Provenance: each value below was estimated by a machine-learned model emulating the named method, and none was calculated or measured. Some random noise has been added.

For a system consisting of the vacancy-centred Ge4V cluster in diamond cubic Si (Fd-3m) with the N interstitial attached, the ML-predicted HSE06 hybrid DFT trapping energy (energy released when the neutral cluster binds one more neutral interstitial) is about 3.2 eV.
Within the ML-predicted HSE06 hybrid DFT approximation, the trapping energy (energy released when the neutral cluster binds one more neutral interstitial) for a vacancy with three Be on neighbouring lattice sites in diamond-cubic Ge (Fd-3m) with the Li_i defect attached takes the value 1.6 eV.
If you need the total cluster binding energy for the Be2AsV complex in diamond-cubic Ge (remark: all defects neutral), ML-predicted HSE06 hybrid DFT gives 2.9 eV.
The ML-predicted HSE06 hybrid DFT result for the trap binding energy (last interstitial only, all species neutral, positive if trapped) of the defect in diamond-cubic germanium (Fd-3m) made by adding the Pd interstitial to a complex of one vacancy and four Be on adjoining lattice sites is about 2.37 eV.
Turning to one vanadium atom in an interstitial position trapped by a vacancy with three Sn on neighbouring lattice sites in Si-I (remark: all defects neutral), the ML-predicted HSE06 hybrid DFT incremental interstitial binding energy amounts to about 2.08 eV.
The predicted E_b for neutral defects (energy cost of separating the pair) for a nearest-neighbor Ca(Si)–Cl(i) pair in silicon, using ML-predicted HSE06 hybrid DFT, is 2.41 eV.
Density functional theory with ML-predicted HSE06 hybrid DFT puts the neutral-interstitial binding energy for a single Ta interstitial trapped by a cluster of one Te substituted next to a vacancy in diamond-cubic Ge at about 3.5 eV.
[ML-predicted HSE06 hybrid DFT] The incremental binding energy (separate cluster and interstitial minus the combined complex, all neutral) for an interstitial Al atom trapped by a vacancy decorated with four Sn on adjacent substitutional sites in α-Ge is 2.72 eV.
Density functional theory with ML-predicted HSE06 hybrid DFT puts the binding energy (positive if they attract) (between neutral defects) for S_Si-Co_Si in silicon at about 2.1 eV.
As for a cluster of two C and one S substituted next to a vacancy in diamond-cubic Ge (Fd-3m, No. 227), the total binding energy (fully separated minus clustered, neutral charge states throughout) with ML-predicted HSE06 hybrid DFT comes out at 2.4 eV.
For the stepwise interstitial binding energy of an interstitial Co atom held at a vacant site bordered by three As in substitutional positions in diamond-cubic Ge (Fd-3m, No. 227) (remark: all defects neutral), ML-predicted HSE06 hybrid DFT yields 3.3 eV.
Method: ML-predicted HSE06 hybrid DFT; property: binding energy (positive if they attract) (between neutral defects); structure: interstitial chromium paired with a scandium atom occupying a silicon lattice site in zinc-blende SiGe (atomically ordered alloy); value: 1.38 eV.
In this work, the pair binding energy (energy cost of separating the pair) for neutral pair from neutral constituents for the N_Si–v_Si center in zinc-blende Si0.5Ge0.5 (F-43m, an ordered alloy) at the ML-predicted HSE06 hybrid DFT level is about 0.9 eV.
